| Formula | Theory | Remark | Work of separation with slabs frozen at the interface geometry [J m⁻²] |
|---|---|---|---|
| a-HfO₂/W₃Sc interface | ML-DFT-r2SCAN | a learned potential made the glass | 3.61 |